{"compound": "ZrNi2La2", "space_group": "Cmmm", "method": "ML-r²SCAN", "size of the spin polarisation at Fermi level [%]": 1.8}
{"compound": "tetragonal Ag22Cu8TiTa8MoS40", "space_group": "P-4", "method": "ML-r²SCAN", "Young's modulus [GPa]": 29.3}
{"compound": "Ca5CuAg4", "space_group": "P4/mbm", "method": "ML-r²SCAN", "sunlight absorbed by an opaque piece [%]": 27.8}
{"compound": "orthorhombic Cu3NbSe2S2", "space_group": "Cmm2", "system": "evaluated at temperature T = 300 K", "method": "ML-r²SCAN", "lattice thermal diffusivity [mm²/s]": 3.05}
{"compound": "Mn5CN2", "space_group": "Pbam", "method": "ML-r²SCAN", "least unscreened plasma energy over polarisations [eV]": 1.94}
{"compound": "cubic nickel(II) aluminate (NiAl2O4)", "space_group": "Fd-3m", "method": "ML-r2SCAN+U", "elastic constant (C12) [GPa]": 178}
{"compound": "tetragonal LaNiPdNb2", "space_group": "I-4m2", "method": "ML-r²SCAN", "interband ε2 (5 eV)": 9.4}
{"compound": "monoclinic Cu2CdSiTeS3", "space_group": "Cm", "method": "ML-r²SCAN", "electron Frohlich coupling": 0.370}
{"compound": "rhombohedral SrAl2P2O7", "space_group": "R32", "system": "evaluated at temperature T = 300 K", "method": "ML-r²SCAN", "frequency below which heat is carried (90%) [cm-1]": 205}
{"compound": "Lu2Sc4WN8", "space_group": "Imm2", "method": "ML-r2SCAN shifted to the HSE06 gap", "refractive index at 589 nm (along c)": 3.17}
{"compound": "tetragonal LaBa11", "space_group": "I41/amd", "method": "ML-r²SCAN", "wavelength (dip in reflectance) [nm]": 493}
{"compound": "hexagonal MoSeO", "space_group": "P-6m2", "method": "ML-HSE", "reflectance below the gap": 0.294}
{"compound": "monoclinic Mg2Cu2Al3", "space_group": "C2/m", "method": "ML-r²SCAN", "mean interband ε2 from 800 to 2500 nm": 36.6}
{"compound": "monoclinic RbTlMnBr4", "space_group": "P21/m", "method": "ML-HSE", "estimated band gap with spin-orbit coupling [eV]": 4.25}
{"compound": "tetragonal MgGaIr2", "space_group": "P4/mmm", "method": "ML-r²SCAN", "resistivity times mean free path along best axis [×10⁻¹⁶ Ω m²]": 10.6}
{"compound": "monoclinic Pd6TlBi11", "space_group": "Cm", "method": "ML-r²SCAN", "permittivity at 633 nm (ε1)": -11.6}
{"compound": "tetragonal Cr2GaAs3Pd3O18", "space_group": "P42nm", "method": "ML-r2SCAN+U and PBEsol+U", "largest harvesting figure [GPa]": 0.61}
{"compound": "orthorhombic V2Cu3Al", "space_group": "Cmmm", "method": "ML-r²SCAN", "highest plasma frequency [eV]": 3.75}
{"compound": "monoclinic Sr2PrSbO6", "space_group": "P21/c", "method": "ML-r²SCAN", "electron polaron binding [meV]": 144}
{"compound": "orthorhombic Cs2LiSb", "space_group": "Cmcm", "method": "ML-r2SCAN with spin–orbit coupling", "valence spin splitting coefficient α [eV Å]": 0.0000}
{"compound": "hexagonal Ca3AlCl3F6", "space_group": "P63/m", "method": "ML-r²SCAN", "elastic constant (C33) [GPa]": 139}
{"compound": "tetragonal Fe5La2Pt", "space_group": "I4/mmm", "method": "ML-r²SCAN", "rms Fermi velocity [×10⁵ m/s]": 2.78}
{"compound": "monoclinic Pb3SiO5", "space_group": "P21", "method": "ML-HSE", "electronic polarisability [Å³ per formula unit]": 19.4}
{"compound": "orthorhombic LiMnIn2Co5O12", "space_group": "Immm", "method": "ML-r2SCAN+U shifted to the HSE06 gap", "refractive index at 589 nm": 2.27}